Machine-learning estimates, not calculations

| crystal | symmetry | case | method | result |
|---|---|---|---|---|
| 4H-SiC | - | Bi-on-C substitution as a nearest neighbour of Mg occupying one Si site | ML-estimated HSE06 | binding energy (positive if they attract) (Fermi level at the conduction band's bottom) 0.63 eV |
| diamond-cubic Ge | Fd-3m | first-neighbour pair formed by interstitial C and the Bi-on-Ge substitution | ML-HSE06 | binding energy at E_F = the conduction band's bottom 0.73 eV |